| crystal | method | remark | predicted Tauc optical gap [eV] |
|---|---|---|---|
| amorphous boron yttrium zirconium oxide (B0.82Y0.1Zr0.08O1.54) | ML-r²SCAN with HSE06's shift | a learned potential made the glass; this method failed a lab check | 6.20 |